Surrogate-model predictions

formula & space group & case & theory & remark & result \\
\hline
monoclinic HfO2 & P21/c & first-neighbour pair formed by O at an interstitial site and La occupying one Hf site & ML-estimated HSE06 & shallow levels aren't counted & +1/0 charge-state transition energy above the VBM 1.22 eV \\
4H-SiC & P6$_{3}$mc & complex of the Cu interstitial and a vanadium-for-Si substitution & ML-estimated HSE06 & shallow levels aren't counted & (+2/+1) double donor level above the valence band 0.59 eV \\